# Approximate values from a learned model for real and hypothetical materials (not first-principles results)

melt-quenched amorphous HfAlBaOxNy (Hf:Al:Ba = 70:17:13, O:N = 71:29)
functional: ML-r2SCAN with HSE06's shift
remark: a learned potential made the glass; this method failed a lab check
predicted Tauc gap: 3.76 eV

LaRu2Ge2 (I4/mmm)
functional: ML-DFT (r2SCAN)
phonon-limited resistivity at 300 K: 19.2 μΩ cm

Sc4SnSe4 (I-4)
functional: ML-HSEsol
remark: without LO-TO splitting
top optical phonon: 273 cm-1

FrVO3 (R-3)
functional: ML-DFT (r2SCAN)
bulk modulus: 45.1 GPa